Surrogate-model predictions

1. cassiterite (O₂Sn), Si_Sn–Crᵢ: ML-estimated DFT-HSE06 (remark: shallow levels aren't counted) (0/+1) CTL above the VBM 2.77 eV
2. 2H-MoS2 (space group P63/mmc), Al on Mo's site next to interstitial Mn: ML-estimated DFT-HSE06 (remark: shallow levels aren't counted) (-1/0) CTL above the VBM 0.65 eV
3. α-Al2O3 (space group R-3c), Ga on Al's site next to La on Al's site: ML-DFT-HSE06 (remark: shallow levels aren't counted) (-2/0) CTL above the VBM 7.32 eV
4. m-O₂Zr, Mn_Zr–Sr_Zr: ML-estimated DFT-HSE06 (remark: shallow levels aren't counted) (-3/-2) CTL above the VBM 2.39 eV